README: all listed values are machine-learned estimates of what the stated method would give and should not be cited as calculations or measurements. Some random noise has been added.

The estimated HSE06 functional places the binding energy (drop in energy from two distant neutral defects to one neutral pair) for one Nb atom in an interstitial position and Zn occupying one Si site side by side in SiGe, ordered as zinc blende (the real alloy is random) at 1.8 eV.
Going by estimated HSE06, the pairwise binding energy for silicon with an interstitial Au atom sitting right next to an extra Li atom between lattice sites (remark: all defects neutral) should be 0.8 eV.
In the estimated HSE06 description of the 1NN complex of Cd at a site normally held by Si with an interstitial Au atom in SiGe (F-43m), the pairing energy (isolated neutral defects minus neutral pair, positive if bound) is 1.32 eV.
This section concerns vanadium on the Ge sublattice and a single vanadium atom replacing Ge in adjacent positions in the Ge (Fd-3m) lattice (remark: all defects neutral), whose defect-pair binding energy in estimated HSE06 is about 1.7 eV.
For a complex of the Na_Ge substitutional defect and one Ru atom in place of a host Ge atom at nearest-neighbour separation in Ge, the estimated HSE06 binding energy (separated minus paired, all defects neutral) is 1.8 eV.
Evaluating the pair dissociation energy (energy needed to split the neutral pair into isolated neutral defects) for a substitutional Sr atom directly beside the C_Ge substitutional defect in germanium with estimated HSE06 gives about 1.31 eV.
